Machine-learning estimates, not calculations

rhombohedral Y2C (0001) on a hexagonal Cd (0001) substrate / ML-predicted r2SCAN+rVV10 / work of separation per unit area: 2 J m⁻²
cubic YMg (110) on a cubic FeRh (100) substrate / ML-predicted r2SCAN+rVV10 / work of separation per unit area: 3.41 J m⁻²
monoclinic TaSb2 (10-1) on an orthorhombic Ca2SnO4 (010) substrate / ML-predicted r2SCAN+rVV10 (remark: this method failed a lab check: work of separation) / work of separation per unit area: 0.86 J m⁻²
triclinic HfZrO4 (001) [baddeleyite (001)] on a rock-salt NaH (100) substrate / ML-predicted r2SCAN+rVV10 / work of separation per unit area: 0.88 J m⁻²
tetragonal Sr2Nb5O9 (001) on an orthorhombic Ca2Si (100) substrate / ML-predicted r2SCAN+rVV10 (remark: this method failed a lab check: work of separation) / work of separation per unit area: 1.82 J m⁻²
monoclinic TaS3 (10-2) on a tetragonal Ni3P (110) substrate / ML-predicted r2SCAN+rVV10 / work of separation per unit area: 0.93 J m⁻²
cubic LaRh2 (100) on a tetragonal FeNi (001) substrate / ML-predicted r2SCAN+rVV10 / work of separation per unit area: 3.53 J m⁻²
Pnma CaZrO3(100) on Pnma Sr2Sn(001) / ML-predicted r2SCAN+rVV10 / work of separation per unit area: 1.15 J m⁻²